Estimates from a network trained on simulations for real and hypothetical materials (not simulated directly):

double perovskite Sr$_{2}$MgMoO$_{6}$ (space group I4/m, No. 87), H interstitial defect by ML-r2SCAN with HSE06 band edges (remark: further charges may be stable) => (0/+) defect level above the top of the valence band 3.06 eV
GePb3W2O11 (space group P-62c), Cl on O's site by ML-hybrid DFT (HSE06) (remark: further charges may be stable) => (0/+) defect level above the top of the valence band 2.99 eV
In(SO3)(OH) (space group P-1), O vacancy by ML-r2SCAN with HSE06 band edges (remark: further charges may be stable) => (0/+) defect level above the top of the valence band 2.15 eV
CuInO$_{2}$ (space group R-3m, No. 166), F substituting for O by ML-r2SCAN with HSE06 band edges (remark: further charges may be stable) => (0/+) defect level above the top of the valence band 1.59 eV
SrAg$_{2}$MgV$_{2}$O$_{8}$ (space group P-3, No. 147), Ag vacancy by ML-DD-RSH-CAM (remark: further charges may be stable) => (0/+) defect level above the top of the valence band 0.86 eV
CaCuO$_{2}$ (space group P3m1, No. 156), Ni substituting for Cu by ML-r2SCAN with HSE06 band edges (remark: further charges may be stable) => (0/+) defect level above the top of the valence band 1.28 eV
ScNbO4 (space group Pnc2), Hf on Sc's site by ML-r2SCAN with HSE06 band edges (remark: further charges may be stable) => (0/+) defect level above the top of the valence band 4.18 eV
Sr$_{12}$Zn$_{2}$TeSe$_{2}$SO$_{10}$ (space group P-1, No. 2), Cl substituting for Se by ML-DD-RSH-CAM (remark: further charges may be stable) => (0/+) defect level above the top of the valence band 3.93 eV
MoTe2 (space group R3m), interstitial Mo by ML-r2SCAN+rVV10 with HSE06 band edges (remark: further charges may be stable) => (0/+) defect level above the top of the valence band 0.90 eV
trigonal SiCH₂ (space group P3m1), vanadium-for-H substitution by ML-hybrid DFT (HSE06) (remark: further charges may be stable) => (0/+) defect level above the top of the valence band 2.25 eV
PrInO$_{3}$ (space group P6$_{3}$cm, No. 185), O vacancy by ML-hybrid DFT (HSE06) (remark: further charges may be stable; 4f levels left out) => (0/+) defect level above the top of the valence band 2.90 eV
Li2TaNbO6 (space group R3), W on Ta's site by ML-r2SCAN with HSE06 band edges (remark: further charges may be stable) => (0/+) defect level above the top of the valence band 4.18 eV
PS4 (space group C2/c), Se on S's site by ML-r2SCAN+rVV10 with HSE06 band edges (remark: further charges may be stable) => (0/+) defect level above the top of the valence band 0.05 eV
NaSi$_{2}$N$_{3}$ (space group P3$_{1}$, No. 144), interstitial Si by ML-hybrid DFT (HSE06) (remark: further charges may be stable) => (0/+) defect level above the top of the valence band 3.38 eV
BaS (space group Pnma), F on S's site by ML-DD-RSH-CAM (remark: further charges may be stable) => (0/+) defect level above the top of the valence band 3.47 eV
B$_{4}$C$_{2}$SeS (space group I-4, No. 82), F substituting for Se by ML-r2SCAN with HSE06 band edges (remark: further charges may be stable) => (0/+) defect level above the top of the valence band 1.94 eV
SrB$_{12}$H$_{12}$ (space group C2/c, No. 15), H vacancy by ML-r2SCAN with HSE06 band edges (remark: further charges may be stable) => (0/+) defect level above the top of the valence band 2.74 eV
AgBSeCl$_{2}$ (space group Cmcm, No. 63), Si substituting for B by ML-DD-RSH-CAM (remark: further charges may be stable) => (0/+) defect level above the top of the valence band 2.05 eV
Co3ZrO5 (space group Pc), Nb on Zr's site by ML-r2SCAN+rVV10 with HSE06 band edges (remark: further charges may be stable) => (0/+) defect level above the top of the valence band 2.42 eV
Mn2AlO5(OH) (space group Pmn21), V on Mn's site by ML-hybrid DFT (HSE06) (remark: further charges may be stable) => (0/+) defect level above the top of the valence band 1.23 eV
Ca$_{4}$Nb$_{2}$O$_{9}$ (space group P1, No. 1), interstitial Ca by ML-r2SCAN with HSE06 band edges (remark: further charges may be stable) => (0/+) defect level above the top of the valence band 4.38 eV
Sc$_{2}$CdSiHg$_{3}$Se$_{9}$ (space group Imm2, No. 44), Ca substituting for Hg by ML-r2SCAN+rVV10 with HSE06 band edges (remark: further charges may be stable) => (0/+) defect level above the top of the valence band 0.08 eV
Lu2O3 (space group Ia-3), Cl on O's site by ML-DD-RSH-CAM (remark: further charges may be stable) => (0/+) defect level above the top of the valence band 6.02 eV
Zn5SeS4 (space group I-4m2), Al on Zn's site by ML-hybrid DFT (HSE06) (remark: further charges may be stable) => (0/+) defect level above the top of the valence band 3.06 eV
PtOF$_{2}$ (space group Pca2$_{1}$, No. 29), N substituting for O by ML-r2SCAN+rVV10 with HSE06 band edges (remark: further charges may be stable) => (0/+) defect level above the top of the valence band 0.28 eV
Zn2CSiN4 (space group I-4), N vacancy by ML-r2SCAN with HSE06 band edges (remark: further charges may be stable) => (0/+) defect level above the top of the valence band 2.97 eV
Ga3LaN4 (space group R3), N vacancy by ML-hybrid DFT (HSE06) (remark: further charges may be stable) => (0/+) defect level above the top of the valence band 2.48 eV
Hg$_{2}$CdZnS$_{4}$ (space group I-42m, No. 121), Al substituting for Zn by ML-r2SCAN with HSE06 band edges (remark: further charges may be stable) => (0/+) defect level above the top of the valence band 1.35 eV
InAs (space group F-43m, No. 216), In vacancy by ML-hybrid DFT (HSE06) (remark: further charges may be stable) => (0/+) defect level above the top of the valence band 0.41 eV
La$_{2}$Ti$_{2}$O$_{7}$ (space group C2/m, No. 12), vanadium substituting for Ti by ML-r2SCAN with HSE06 band edges (remark: further charges may be stable) => (0/+) defect level above the top of the valence band 3.65 eV
SrB$_{2}$O$_{4}$ (space group Pbcn, No. 60), N substituting for O by ML-hybrid DFT (HSE06) (remark: further charges may be stable) => (0/+) defect level above the top of the valence band 0.64 eV
CuZnGaSe$_{3}$ (space group Cm, No. 8), Sn substituting for Zn by ML-hybrid DFT (HSE06) (remark: further charges may be stable) => (0/+) defect level above the top of the valence band 0.79 eV